{"formula": "LaPb3(110) deposited on GdGaO3(001)", "xc": "ML-r²SCAN+rVV10 with HSE06 band edges", "remark": "this method failed a lab check; 4f levels left out", "n-SBH [eV]": 2.12}
{"formula": "LaHf2NbN4", "sg": "#123", "xc": "ML-r2SCAN", "G [GPa]": 133}
{"formula": "gallium (Ga)", "sg": "#194", "case": "dilute Sn impurity", "xc": "ML-r2SCAN", "solution energy relative to the elemental solute [eV]": 0.70}
{"formula": "Hf2V2In2TeO15", "sg": "#166", "xc": "ML-r²SCAN+U", "G [GPa]": 57}